{"formula": "zirconium (Zr)", "sg": "P6_3/mmc", "case": "single zinc impurity atom", "xc": "ML-r²SCAN", "enthalpy of solution from the pure element [eV]": -0.14}
{"formula": "fcc germanium", "case": "single palladium impurity atom", "xc": "ML-r²SCAN", "enthalpy of solution from the pure element [eV]": -0.10}